Machine-learning estimates, not calculations

- film of F-43m BN(110) on P63/mmc Sc2O2S(0001): estimated r²SCAN+rVV10 ideal work of separation (W_sep) 0.8 J/m²
- film of C2/m TiO(201) on Fm-3m Ni(100): estimated r²SCAN+rVV10 ideal work of separation (W_sep) 3.2 J/m²
- La(001) on B-ended ScB2(11−21) (aluminium diboride structure): estimated r²SCAN+rVV10 (remark: this method has passed no lab check, and failed one on pairs that react) separation work 3.4 J/m²
- film of Pm-3m MgAu(100) on Fm-3m PtSn2(110): estimated r²SCAN+rVV10 ideal work of separation (W_sep) 1.8 J/m²